Ga2Te2S (R3m) by ML-r2SCAN+rVV10 -> conduction-band effective mass 0.33 m₀
AlAs(110) (F-43m) on top of CdSe(0001)A (P6_3mc) by ML-r2SCAN+rVV10 with HSE06 band edges -> barrier height for holes going from AlAs to CdSe 0.38 eV